Approximate values from a learned model for known or invented materials (not first-principles results):

ScAlSiO5 (C2/c); ML-DFT (r2SCAN); r2SCAN band gap before spin-orbit correction: 4.96 eV
HfMg24Sc5MnNi6 (P-1); ML-DFT (r2SCAN); R at λ = 550 nm: 62.5 %
vanadium platinum carbide (V3PtC2) (P63/mmc); ML-DFT (r2SCAN); imaginary dielectric function ε_2 (interband only) at 3 eV: 13.9
NiMg2F6 (P42/mnm); ML-r2SCAN+U; crystal density: 3.72 g cm⁻³
Tc-Co-Ni compound TcCo3Ni4 (I4/mmm); ML-DFT (r2SCAN); energy width ΔE of the hyperbolic window: 0.000 eV
Hf-Ta-Ga compound HfTaGa (Ima2); ML-DFT (r2SCAN); vibrational energy at 0 K: 27.8 meV/atom
cesium indium silver telluride (Cs2In3AgTe6) (Ama2), substitutional Sn on the In site; ML-hybrid DFT (HSE06) (remark: further charges may be stable); E_c − ε(-/0): 0.47 eV
Ba3CaI6Cl2 (Ccce); ML-r2SCAN and r2SCAN+rVV10; electronic polarizability: 52.7 Å³ per formula unit